# Properties predicted by machine learning for materials that may not exist (not simulated directly)

ML-HSE06+SOC gives a GaAs$_{0.3125}$P$_{0.6875}$/GaP heterostructure grown on AlP(001) an estimated E$_g$(GaP) of 2.16 eV.
ML-HSE06+SOC gives an Al$_{0.75}$Ga$_{0.25}$As$_{0.8125}$P$_{0.1875}$/GaAs$_{0.875}$Sb$_{0.125}$ heterostructure grown on GaAs(001) an estimated E$_g$(GaAs$_{0.875}$Sb$_{0.125}$) of 1.04 eV.